Properties predicted by machine learning for materials that may not exist.

Lu2O6S7Th2Zn6 in P-4m2, (114) facet by ML-r2SCAN meta-GGA → IP 5.30 eV